Machine-learning estimates, not calculations

1. cubic AlAs, Mg on Al's site next to Te on As's site: estimated HSE06 binding energy (positive if they attract) (Mg_Al(-1) + Te_As(+1) → Mg_Al–Te_As(0)) 0.61 eV
2. ferroelectric orthorhombic HfO2, calcium on the hafnium site next to an extra, interstitial lithium atom: estimated HSE06 energy gain upon Ca_Hf(-2) + Li_i(-1) → Ca_Hf–Li_i(-3) 0.14 eV
3. bixbyite In2O3 (Ia-3), Cd at an In site paired with a Zr_In substitution: ML-estimated HSE06 equilibrium binding energy at mid-gap 0.54 eV
4. beta-Ga2O3 (C2/m), Re atom occupying a Ga site beside As in place of one O atom: ML-estimated HSE06 binding energy when E_F lies at the conduction band's bottom 0.66 eV
5. bixbyite Y2O3, missing O atom beside an Ag_Y substitution: ML-predicted HSE06 Fermi-level-dependent binding energy at the conduction band's bottom 0.76 eV
6. hexagonal La2O3 (P-3m1), 1NN complex of the B_La substitutional defect with Sc occupying one La site: ML-HSE06 pair binding energy (B_La(+1) + Sc_La(0) → B_La–Sc_La(+1)) 0.32 eV
7. wurtzite BeO, W in place of one Be atom beside substitutional Li on the Be sublattice: ML-HSE06 pair binding energy (Li_Be(-1) + W_Be(0) → Li_Be–W_Be(-1)) 0.28 eV
8. crystalline InGaZnO4, with Ga and Zn ordered in rows, substitutional Ca on the Ga sublattice beside a Be_Ga substitution: ML-predicted HSE06 reaction energy gain for Be_Ga(0) + Ca_Ga(-1) → Be_Ga–Ca_Ga(-1) 0.46 eV
9. hafnon, HfSiO4, nearest-neighbor pair of W on the Hf site and a W atom occupying a Hf site: estimated HSE06 binding energy (positive if they attract) (W_Hf(0) + W_Hf(0) → W_Hf–W_Hf(0)) 0.31 eV
10. wurtzite GaN (P63mc), interstitial H and the Ni-on-Ga substitution side by side: ML-HSE06 binding energy of the pair in charge state +1 0.51 eV
11. 4H-SiC, 1NN complex of B substituting for C with the Lu-on-C substitution: surrogate HSE06 binding energy (positive if they attract) (Fermi level at the valence band's top) 1.14 eV
12. Si2N2O (Cmc21), Cl on N's site next to F on N's site: surrogate HSE06 binding energy at E_F = the conduction band's bottom -0.6 eV
13. quartz-type GeO2, Be_i-N_i pair: ML-estimated HSE06 binding energy of the pair in charge state -1 2.83 eV
14. monoclinic ZrO2 (P21/c), C on O's site next to interstitial Li: surrogate HSE06 binding energy for E_F pinned at the conduction band's bottom 0.51 eV
15. α-quartz SiO2, Cu_i-Cu_i pair: surrogate HSE06 pair binding energy at total charge -2 0.05 eV
16. silicon, Ag on Si's site next to interstitial Cl: estimated HSE06 binding energy for all-neutral constituents 1.56 eV
17. zinc-blende CdTe (F-43m), Al on the Cd sublattice and Ga occupying one Cd site on neighbouring sites: ML-estimated HSE06 binding energy (positive if they attract) (Fermi level at the conduction band's bottom) -0.2 eV
18. beta-Si3N4, C atom occupying a Si site next to Na at a Si site: estimated HSE06 binding energy (positive if they attract) (between neutral defects) 1.95 eV
19. h-BN, N monovacancy in the first coordination shell of a single Mg atom replacing B: ML-estimated HSE06 binding energy (positive if they attract) (between neutral defects) 6 eV
20. zinc-blende ZnS, P_Zn-Cr_i pair: estimated HSE06 binding energy (positive if they attract) (P_Zn(+1) + Cr_i(+1) → P_Zn–Cr_i(+2)) 0.1 eV
21. In0.5Ga0.5As, with In and Ga in alternate (001) planes (the real alloy is mostly random), S_As substitution paired with a Mn atom at an interstitial site: ML-predicted HSE06 binding energy (positive if they attract) (S_As(+1) + Mn_i(+1) → S_As–Mn_i(+2)) -0.24 eV
22. zinc-blende SiGe, first-neighbour pair formed by interstitial O and a single Pt atom replacing Si, an ordered alloy: estimated HSE06 pair binding energy for a Fermi level at the valence band's top 0.25 eV
23. zinc-blende InP, As atom occupying an In site paired with a missing In atom: surrogate HSE06 binding energy associated with As_In(+1) + v_In(-1) → As_In–v_In(0) 1.37 eV
24. bulk 2H-MoS2, Ni_Mo-H_i complex: estimated HSE06 binding energy evaluated at the valence band's top 0.48 eV